Estimated by a model fitted to DFT

estimated r2SCAN+rVV10 predicts that Mg (101̄0) deposited on KF (100) (remark: this method failed a lab check: work of separation) has an interfacial work of separation of 0.34 J/m2. estimated r2SCAN+rVV10 gives δ-NbN (100) deposited on LaTaO₄ (100) (remark: this method failed a lab check: work of separation) an interfacial work of separation of 1.1 J/m2. estimated r2SCAN+rVV10 gives Sc₅Si₃ (0001) deposited on Ni₂In₃ (0001) an interfacial work of separation of 2.93 J/m2. estimated r2SCAN+rVV10 predicts that Ti₂N (110) deposited on Cu (111) has an interfacial work of separation of 3.45 J/m2. estimated r2SCAN+rVV10 gives P-6m2 MoP(10-11) on Pnma BaCeO3(001) (remark: this method failed a lab check: work of separation) an interfacial work of separation of 1.88 J/m2. estimated r2SCAN+rVV10 predicts that Fm-3m CsF(100) on R-3m RbSmS2(0001) has an interfacial work of separation of 0.23 J/m2. estimated r2SCAN+rVV10 gives LaMg₃ (110) deposited on SmRh (100) an interfacial work of separation of 3.04 J/m2. estimated r2SCAN+rVV10 predicts that ZrSi₂ (001) deposited on Bi₃Se₄ (0001) has an interfacial work of separation of 1.12 J/m2. estimated r2SCAN+rVV10 gives Nb₃Si₂ (111) deposited on LiGa (111) an interfacial work of separation of 2.12 J/m2. estimated r2SCAN+rVV10 gives Fm-3m CaS(100) on P4/nmm SnO(001) an interfacial work of separation of 0.29 J/m2. estimated r2SCAN+rVV10 predicts that ZrH₂ (112) deposited on TaO₂ (100) has an interfacial work of separation of 1.78 J/m2. estimated r2SCAN+rVV10 gives NiSb (0001) deposited on Ag (110) an interfacial work of separation of 2.2 J/m2. estimated r2SCAN+rVV10 gives P63/mmc Hf(10-10) on Cmcm ScGe2(021) an interfacial work of separation of 3.36 J/m2. estimated r2SCAN+rVV10 gives PrPt₂ (110) deposited on Ru₂Si (010) an interfacial work of separation of 3.71 J/m2. estimated r2SCAN+rVV10 predicts that F-43m GaP(100) on I4/mmm Cs2HgO2(001) has an interfacial work of separation of 0.38 J/m2. estimated r2SCAN+rVV10 gives Zr₃AlN (001) deposited on DyCl₃ (010) (remark: this method failed a lab check: work of separation) an interfacial work of separation of 1.39 J/m2. estimated r2SCAN+rVV10 predicts that Fm-3m NiSi2(111) on Pm-3m YPd3(111) has an interfacial work of separation of 2.94 J/m2. estimated r2SCAN+rVV10 gives cubic TaN (100) deposited on Bi₃Se₄ (0001) an interfacial work of separation of 1.77 J/m2. estimated r2SCAN+rVV10 gives Pnma Ru2Si(001) on Cc Ga2Se3(010) (remark: this method failed a lab check: work of separation) an interfacial work of separation of 2.27 J/m2. estimated r2SCAN+rVV10 predicts that I4/mmm Gd2BiO2(101) on Pnma NiGe(101) has an interfacial work of separation of 1.36 J/m2. estimated r2SCAN+rVV10 predicts that Ag (111) deposited on SnNb₂O₆ (100) (remark: this method failed a lab check: work of separation) has an interfacial work of separation of 0.64 J/m2. estimated r2SCAN+rVV10 gives NbPd₃ (101) deposited on Ru (101̄1) an interfacial work of separation of 5.45 J/m2. estimated r2SCAN+rVV10 gives Cu₆Sn₅ (100) deposited on V₂C (110) an interfacial work of separation of 3.98 J/m2. estimated r2SCAN+rVV10 gives Ti (0001)/Pd₂Si (101̄1) (Fe2P structure) (remark: this method has passed no lab check, and failed one on pairs that react) an interfacial work of separation of 3.99 J/m2.